Approximate values: calculated results with some random noise added.

The predicted migration barrier (in all three dimensions) for migration of the As_N–V_N pair in rocksalt zirconium mononitride, using approximate DFT-r2SCAN, is about 3.8 eV.
[approximate DFT-HSE06] The migration barrier (along [1 0 0]) for migration of the W_Ti–V_Ti pair in anatase titania (charge state -2) is about 3.02 eV.
Approximate DFT-r2SCAN migration barrier (in all three dimensions) for migration of the Ge_Co–V_Co pair in hcp cobalt: about 0.71 eV.
For reference, the approximate DFT-HSE06 migration barrier (within the (1 0 0) plane) for diffusion of interstitial helium in monoclinic zirconium oxide (charge state 0) is about 1.34 eV.
Property: migration barrier (in all three dimensions); system: diffusion of interstitial hydrogen in zincblende zinc telluride (charge state +1); approximate DFT-r2SCAN value: 0.97 eV.
Approximate DFT-r2SCAN migration barrier (along [1 0 0]) for Cu migration by the interstitial mechanism in HfZrO4 (Pc, ordered ferroelectric, charge +2, unpaired electrons: 1): about 2.1 eV.
As for Au migration by the interstitial mechanism in SiO2 (P3221, α-quartz, charge +1), the migration barrier (along [0 0 1]) with approximate DFT-HSE06 comes out at about 0.6 eV.
The entry for diffusion of interstitial zinc in rhombohedral lithium tantalate (charge state +2) records the approximate DFT-r2SCAN migration barrier (within the (0 0 1) plane) as about 2.32 eV.
The entry for diffusion of interstitial vanadium in zincblende boron arsenide (charge state 0, unpaired electrons: 1) (remark: If the spin changes on the way, to 3 unpaired electrons, the barrier in r2SCAN could be as low as 2.75 eV; If the spin changes on the way, to 3 unpaired electrons, the barrier in HSE06 could be as low as 2.60 eV) records the approximate DFT-r2SCAN migration barrier (in all three dimensions) as about 3.0 eV.
For migration of the Sc_Ga–V_Ga pair in zincblende gallium antimonide (charge state -3), approximate DFT-r2SCAN gives the migration barrier (in all three dimensions) as 1.80 eV.
Going by approximate DFT-HSE06, the migration barrier (within the (0 0 1) plane) for diffusion of interstitial nickel in wurtzite gallium(III) nitride (charge state +2, unpaired electrons: 2) should be about 2.01 eV.
